Approximate values from a learned model for real and hypothetical materials (not first-principles results).

Formula, Space group, Theory, Result
Au2O(SO3)2, Pba2, ML-r²SCAN and r²SCAN+rVV10, high-frequency dielectric constant ε_∞ 4.03
F8FeNa2Tc, "Cmmm, orthorhombic", ML-hybrid DFT (HSE06), high-frequency dielectric constant ε_∞ 2.14
MgO5Si2, "Pbcn, orthorhombic", ML-hybrid DFT (HSE06), high-frequency dielectric constant ε_∞ 2.42
BiMnO6Si2, "C2/m, monoclinic", ML-r²SCAN+U and HSE06, high-frequency dielectric constant ε_∞ 3.66
LiCdCoBr6, C2/c, ML-hybrid DFT (HSE06), high-frequency dielectric constant ε_∞ 4.56
CdMgSe4Zn2, "I-42m, tetragonal", ML-HSEsol, high-frequency dielectric constant ε_∞ 5.57
Al2Pt2Se7, "P2_1/c, monoclinic", ML-DFT (r2SCAN), high-frequency dielectric constant ε_∞ 9.8
Pr2Nb2O7Br2, P-1, ML-hybrid DFT (HSE06), high-frequency dielectric constant ε_∞ 4.52
Cu2H3KO10Se2, "C2/m, monoclinic", ML-hybrid DFT (HSE06), high-frequency dielectric constant ε_∞ 2.95
Ag3Bi2In3O10Zn, "Cmcm, orthorhombic", ML-DFT (r2SCAN), high-frequency dielectric constant ε_∞ 5.46
LiO8PrS2, "R3m, rhombohedral", ML-hybrid DFT (HSE06), high-frequency dielectric constant ε_∞ 2.53
RaRhI5, C2/c, ML-hybrid DFT (HSE06), high-frequency dielectric constant ε_∞ 5.93
V2OF5, Pc, ML-hybrid DFT (HSE06), high-frequency dielectric constant ε_∞ 3.06
NaInSeS, R-3m, ML-DFT (r2SCAN), ε_∞ (r2SCAN) 5.73
LiFe(WO4)2, C2/m, ML-hybrid DFT (HSE06), high-frequency dielectric constant ε_∞ 4.42
Cd4Cs6Pd3Rb8Sn4, "C2/c, monoclinic", ML-hybrid DFT (HSE06), high-frequency dielectric constant ε_∞ 7.54
InTaO3, R3m, ML-r²SCANh, high-frequency dielectric constant ε_∞ 6.67
NiHfO3, R-3, ML-hybrid DFT (HSE06), high-frequency dielectric constant ε_∞ 4.29
Mo7O16WZn3, "Pmc2_1, orthorhombic", ML-r²SCAN+U and HSE06, high-frequency dielectric constant ε_∞ 6.08
TiGa4GeO10, Pnnm, ML-hybrid DFT (HSE06), high-frequency dielectric constant ε_∞ 3.59
Cs4P15H4C4N5, P212121, ML-hybrid DFT (HSE06), high-frequency dielectric constant ε_∞ 3.93
O7TaTb3, "P-1, triclinic", ML-DFT (r2SCAN), ε_∞ (r2SCAN) 4.33
F42PbPd7Zn6, "R-3, rhombohedral", ML-hybrid DFT (HSE06), high-frequency dielectric constant ε_∞ 2.98
F5SbSr, "C2/c, monoclinic", ML-hybrid DFT (HSE06), high-frequency dielectric constant ε_∞ 2.31
BaLa6S16Ti3, "I4mm, tetragonal", ML-hybrid DFT (HSE06), high-frequency dielectric constant ε_∞ 7.60
NbO6Re, "R3, rhombohedral", ML-DFT (r2SCAN), high-frequency dielectric constant ε_∞ 5.13
O5SbV, "P-1, triclinic", ML-r²SCANh, high-frequency dielectric constant ε_∞ 4.22
Bi4O12Ti3, "Cc, monoclinic", ML-DFT (r2SCAN), high-frequency dielectric constant ε_∞ 6.29
LiMg2SbP, P21, ML-DFT (r2SCAN), ε_∞ (r2SCAN) 9.0
O12Re7Ti, "P1, triclinic", ML-hybrid DFT (HSE06), high-frequency dielectric constant ε_∞ 8.9
CuFeO3, I4/mmm, ML-DFT (r2SCAN), high-frequency dielectric constant ε_∞ 11.7
NbO16Si7, "C2/c, monoclinic", ML-hybrid DFT (HSE06), high-frequency dielectric constant ε_∞ 2.48